Surrogate-model predictions

Cr migration by the interstitial mechanism in SnO2 (space group P42/mnm) (rutile, charge +6) was studied in ML-HSE, where its migration barrier equals 1.09 eV.

Within ML-estimated HSE, Cd on Ga's site next to interstitial Cu in wurtzite GaN (space group P63mc) is found to have a binding energy (positive if they attract) (Cd_Ga(-1) + Cu_i(+1) → Cd_Ga–Cu_i(0)) of 0.81 eV.